{"formula": "Ru2WGe", "sg": "P4/mmm", "case": "(102) surface", "xc": "ML-RPBE", "adsorption energy of H by RPBE [eV]": -0.70}